formula  space group  method  elastic constant (C44) [GPa]
Ti7Be3V4PbO24  C2  ML-r²SCAN+U  84.7